At the ML-r²SCAN+rVV10 with HSE06 band edges level, SrO-ended SrTiO3 (001) with a NiAl (110) overlayer shows an electron barrier of 0.30 eV. According to ML-r2SCAN meta-GGA, a MnAgMg2(111) slab (space group Fm-3m) has a surface energy of 1.08 J/m². At the ML-HSE06 hybrid DFT level, Nb on In's site in CuMg2InS4 (space group I-42m) (remark: further charges may be stable) shows a transition level above valence band (0/-1) of 2.52 eV. At the ML-r²SCAN+rVV10 level, ZnCaBaSb2 (space group Cmc21) shows a predicted band gap of 0.30 eV.